Machine-learning estimates, not calculations

Task: estimate the estimated r2SCAN+rVV10 result for the hexagonal YCo₅(0001)/cubic Au(100) interface.
Answer: W_sep 3.29 J/m²

Q: What does estimated r2SCAN+rVV10 give for the cubic ThSe(100)/hexagonal C(0001) interface?
A: The W_sep is 0.37 J/m².

Q: What does estimated r2SCAN+rVV10 give for the cubic HfN(100)/rhombohedral As(0001) interface?
A: The W_sep is 1.31 J/m².

Q: What does estimated r2SCAN+rVV10 give for P63/mmc Ru(10-11) on Pm-3m ScPd3(111)?
A: The W_sep is 4.33 J/m².

Task: estimate the estimated r2SCAN+rVV10 result for Pn-3m SiC2N4(100) on C2/c Y2GeO5(10-1).
Answer: W_sep 1.09 J/m²

Task: estimate the estimated r2SCAN+rVV10 result for Fm-3m Co(111) on Pm-3m RuAl(110).
Answer: W_sep 4.12 J/m²

Task: estimate the estimated r2SCAN+rVV10 result for Pt(001) on C(0001) (graphite structure) (remark: this method failed its lab check).
Answer: W_sep 0.55 J/m²

Task: estimate the estimated r2SCAN+rVV10 result for the cubic CdTe(110)/orthorhombic Au₂O₃(110) interface.
Answer: W_sep 1.88 J/m²

Q: What does estimated r2SCAN+rVV10 give for the hexagonal Co(10-11)/orthorhombic Sr₂Sn(100) interface (remark: this method failed a lab check: work of separation)?
A: The W_sep is 1.62 J/m².

Q: What does estimated r2SCAN+rVV10 give for the cubic TiPtSn(110)/cubic LiZnN(110) interface?
A: The W_sep is 2.25 J/m².

Task: estimate the estimated r2SCAN+rVV10 result for the cubic Ni₃Si(111)/monoclinic TiS₃(001) interface (remark: this method failed a lab check: work of separation).
Answer: W_sep 1.21 J/m²

Q: What does estimated r2SCAN+rVV10 give for the monoclinic Pt₆Si₅(001)/hexagonal HfB₂(0001) interface?
A: The W_sep is 4.9 J/m².

Task: estimate the estimated r2SCAN+rVV10 result for P42/mnm GeO2(110) on P4/nmm AcOCl(001).
Answer: W_sep 0.65 J/m²

Q: What does estimated r2SCAN+rVV10 give for the tetragonal CoPt(100)/orthorhombic ZrSi₂(010) interface?
A: The W_sep is 4.86 J/m².

Task: estimate the estimated r2SCAN+rVV10 result for the hexagonal AuSn(0001)/cubic Ag(111) interface.
Answer: W_sep 1.95 J/m²

Q: What does estimated r2SCAN+rVV10 give for P42/mnm CoGa3(100) on F-43m CuI(110) (remark: this method failed a lab check: work of separation)?
A: The W_sep is 0.89 J/m².

Q: What does estimated r2SCAN+rVV10 give for the orthorhombic NbB(001)/monoclinic Pt₆Si₅(001) interface?
A: The W_sep is 3.72 J/m².

Task: estimate the estimated r2SCAN+rVV10 result for the orthorhombic SiSe₂(010)/orthorhombic Li₂PdO₂(001) interface.
Answer: W_sep 0.25 J/m²

Task: estimate the estimated r2SCAN+rVV10 result for the tetragonal WSi₂(001)/orthorhombic K₂PtS₂(001) interface (remark: this method failed a lab check: work of separation).
Answer: W_sep 0.35 J/m²

Q: What does estimated r2SCAN+rVV10 give for the hexagonal TaSi₂(0001)/cubic Cu(100) interface?
A: The W_sep is 3.55 J/m².

Task: estimate the estimated r2SCAN+rVV10 result for Pm-3m VTc(111) on Im-3m V(110).
Answer: W_sep 5.17 J/m²

Task: estimate the estimated r2SCAN+rVV10 result for Pa-3 RuTe2(100) on F-43m YPtSb(100).
Answer: W_sep 1.43 J/m²

Task: estimate the estimated r2SCAN+rVV10 result for the cubic Pb(100)/cubic MgIn₂S₄(100) interface (remark: this method failed a lab check: work of separation).
Answer: W_sep 0.49 J/m²

Task: estimate the estimated r2SCAN+rVV10 result for P42/ncm AuBr(001) on P4/nmm LaSF(001).
Answer: W_sep 0.31 J/m²

Task: estimate the estimated r2SCAN+rVV10 result for the cubic Ti₃AlC(110)/cubic Cs₂ZrCl₆(110) interface (remark: this method failed a lab check: work of separation).
Answer: W_sep 1.1 J/m²

Q: What does estimated r2SCAN+rVV10 give for the tetragonal WSi₂(101)/hexagonal MoC(10-10) interface?
A: The W_sep is 3.83 J/m².

Q: What does estimated r2SCAN+rVV10 give for the rhombohedral AgScO₂(11-20)/monoclinic V₂O₅(001) interface?
A: The W_sep is 0.57 J/m².

Task: estimate the estimated r2SCAN+rVV10 result for the tetragonal Cu₂CdSiTe₄(001)/tetragonal TlInSe₂(211) interface.
Answer: W_sep 0.45 J/m²

Q: What does estimated r2SCAN+rVV10 give for the cubic FeCo(110)/cubic Mg₃NF₃(100) interface (remark: this method failed a lab check: work of separation)?
A: The W_sep is 1.34 J/m².

Task: estimate the estimated r2SCAN+rVV10 result for the tetragonal CuAu(110)/orthorhombic CaAg(010) interface.
Answer: W_sep 2.21 J/m²

Q: What does estimated r2SCAN+rVV10 give for the hexagonal NbGe₂(10-10)/cubic CsAu(110) interface (remark: this method failed a lab check: work of separation)?
A: The W_sep is 1.01 J/m².

Q: What does estimated r2SCAN+rVV10 give for the hexagonal YCu₅(10-10)/trigonal BaZnO₂(0001) interface (remark: this method failed a lab check: work of separation)?
A: The W_sep is 1.82 J/m².